Crystal, Theory, Minimum interfacial distance [Å]
InF3 (01-12) on a TiSi2 (111) (Fddd) substrate, ML-r²SCAN+rVV10, 1.69
Ia-3 Y2O3(110) on I41/a BaMoO4(001), ML-r²SCAN+rVV10, 2.31
R3m BaTiO3(11-20) on I-42d AgGaTe2(101), ML-r²SCAN+rVV10, 1.89
"Au (111) on a ZnTe (110) substrate, coincidence cell 3", ML-r²SCAN+rVV10, 2.59
Ca3BN3 (110) on a Cu2O (110) substrate, ML-r²SCAN+rVV10, 1.85
AlF3 (01-12) on a SrSi6N8 (100) substrate, ML-r²SCAN+rVV10, 1.70
Ti3InN (100) on an YNiBi (110) substrate, ML-r²SCAN+rVV10, 2.21
"Fm-3m KBr(100) on Pnnm In4Se3(100), fit 2", ML-r²SCAN+rVV10, 3.00
Pnma LaLuO3(100) on Fm-3m LiBr(100), ML-r²SCAN+rVV10, 1.83
"Ca (110) on a Xe (100) substrate, coincidence cell 3", ML-r²SCAN+rVV10, 3.74
NaTlO2 (10-14) on a monoclinic HfO2 (10-1) substrate, ML-r²SCAN+rVV10, 2.06
P63/mmc BN(0001) on Pm-3m VIr3(111), ML-r²SCAN+rVV10, 2.94
Fm-3m LaS(100) on P21/m TiS3(001), ML-r²SCAN+rVV10, 2.86
I-42d CdGeAs2(101) on P4bm Ba2TiSi2O8(100), ML-r²SCAN+rVV10, 2.02
Nb2Se (001) on a HfSe3 (10-1) substrate, ML-r²SCAN+rVV10, 2.66
"Pm-3m TbMg(100) on Fd-3m Si(110), fit 4", ML-r²SCAN+rVV10, 2.74